A fitted model's guesses (not simulated directly)

ML-r²SCAN run on Ni13 Tm6 Zn3 [R-3m] finished: bulk modulus = 133 GPa
ML-r2SCAN+rVV10 run on Ru7B3(0001)/Ba2ZnN2(110) interface, lattice match 4 (remark: this method failed a lab check) finished: work of separation = 2.47 J/m2
ML-r2SCAN+U run on Ba3 Cr1 O14 Si5 [C2] finished: hole effective mass mp* = 28.2 m0
ML-r2SCAN+rVV10 run on amorphous S9Se19Si46Te26 (remark: a learned potential made the glass) finished: tensile modulus = 26.1 GPa